# Learned estimates of DFT results for known or invented materials (not calculations)

We ran ML-DFT (r2SCAN) on TiSi on top of AlN(0001̄) and found that its interfacial energy is 2.26 J m⁻².